Estimates for ideal, clean interfaces

cubic NaCl(100) on tetragonal BaSrTi2O6(110) [perovskite (100)] | ML-r²SCAN+rVV10 | work of separation (WoS): 1.11 J m⁻²
cubic Rh(111) on monoclinic TaSb2(20-1) | ML-r²SCAN+rVV10 | work of separation (WoS): 3.03 J m⁻²
hexagonal LaZn5(10-10) on trigonal CaCd2P2(10-11) | ML-r²SCAN+rVV10 (remark: this method failed a lab check: work of separation) | work of separation (WoS): 1.38 J m⁻²
Fm-3m Na2O(110) on I4/m Ga2Te5(101) | ML-r²SCAN+rVV10 | work of separation (WoS): 1.26 J m⁻²
tetragonal TaP(103) on cubic LaSn3(110) | ML-r²SCAN+rVV10 | work of separation (WoS): 1.56 J m⁻²
orthorhombic YAlO3(100) on cubic ZnS(110) | ML-r²SCAN+rVV10 | work of separation (WoS): 1.5 J m⁻²
orthorhombic TlI(010) on rhombohedral InGaZnO4(11-20) | ML-r²SCAN+rVV10 | work of separation (WoS): 0.54 J m⁻²
orthorhombic ZrSi2(001) on hexagonal Ni3N(11-21) | ML-r²SCAN+rVV10 | work of separation (WoS): 3.64 J m⁻²
orthorhombic NiB(110) on orthorhombic Ru4Si3(001) | ML-r²SCAN+rVV10 | work of separation (WoS): 4.17 J m⁻²
TiN(001)/RhSi(110) | ML-r²SCAN+rVV10 (remark: this method has passed no lab check, and failed one on pairs that react) | interfacial cleavage energy: 1.72 J m⁻²
In(101) on ZrSiO4(100) (zircon structure) | ML-r²SCAN+rVV10 (remark: this method failed a lab check: a work of adhesion's change between two substrates) | interfacial cleavage energy: 0.59 J m⁻²
orthorhombic Sr2SnS4(100) on cubic Ar(110) | ML-r²SCAN+rVV10 | work of separation (WoS): 0.14 J m⁻²
tetragonal PdS(101) on cubic Ca3PN(110) | ML-r²SCAN+rVV10 | work of separation (WoS): 2.02 J m⁻²
hexagonal YSi2(10-11) on hexagonal Ti2AlC(0001) | ML-r²SCAN+rVV10 | work of separation (WoS): 3.55 J m⁻²
tetragonal NbP(001) on cubic YPd3(110) | ML-r²SCAN+rVV10 | work of separation (WoS): 3.86 J m⁻²
hexagonal PdTe(0001) on hexagonal Tc(0001) | ML-r²SCAN+rVV10 | work of separation (WoS): 3.16 J m⁻²
cubic Ag(111) on tetragonal MnGa(001) | ML-r²SCAN+rVV10 | work of separation (WoS): 2.49 J m⁻²
cubic LuPd(100) on cubic Co2MnGe(111) | ML-r²SCAN+rVV10 | work of separation (WoS): 4.18 J m⁻²
cubic HgPo(110) on orthorhombic GdGaO3(100) | ML-r²SCAN+rVV10 (remark: this method failed a lab check: work of separation) | work of separation (WoS): 0.67 J m⁻²
Cu3Au(111) on Sr2TiO4(001) (K2NiF4 structure) | ML-r²SCAN+rVV10 (remark: this method failed a lab check: a work of adhesion's change between two substrates) | interfacial cleavage energy: 0.91 J m⁻²
cubic Ag(100) on cubic Li2S(110) | ML-r²SCAN+rVV10 (remark: this method failed a lab check: work of separation) | work of separation (WoS): 0.76 J m⁻²
trigonal ZrS2(0001) on tetragonal CuInTe2(103) | ML-r²SCAN+rVV10 | work of separation (WoS): 0.29 J m⁻²
I41/amd Sn(100) on P-4m2 AlGaAs2(112) [zincblende (110)] | ML-r²SCAN+rVV10 (remark: this method failed a lab check: work of separation) | work of separation (WoS): 0.75 J m⁻²
cubic PbTe(111) on hexagonal WS2(0001) | ML-r²SCAN+rVV10 | work of separation (WoS): 0.28 J m⁻²